Wherever a method is named below, the value is a machine-learned estimate of what it would give, not a calculation or measurement. Some random noise has been added.

Turning to P on O's site next to W on Be's site in wurtzite BeO (P63mc), the ML-predicted DFT-HSE06 complex binding energy for neutral defects (positive = bound) amounts to 7.18 eV.
The ML-predicted DFT-HSE06 result for the binding energy of the complex (isolated defects minus complex) for neutral pair from neutral constituents of the O–Sc complex (O_i–Sc_Zn) in zinc blende ZnS is 3.53 eV.
The ML-predicted DFT-HSE06 value of the pair binding energy for neutral defects (isolated defects minus complex) for the Nb_i–H_i pair in monoclinic HfO2 (No. 14) is about 1.46 eV.
ML-predicted DFT-HSE06 | the Zn adatom taken up by an empty W lattice site in monolayer WS2 | defect-pair binding energy (all species neutral, positive for attraction) | about 3.9 eV
The ML-predicted DFT-HSE06 binding energy (positive if they attract) (between neutral defects) for S on the O site next to a Zr interstitial in monoclinic HfO₂ is about 0.49 eV.
The ML-predicted DFT-HSE06 number for the Eb (neutral pair from neutral constituents, isolated defects minus complex) of Mn on La's site next to interstitial Mn in hexagonal La2O3 (P-3m1) is about 3.5 eV.
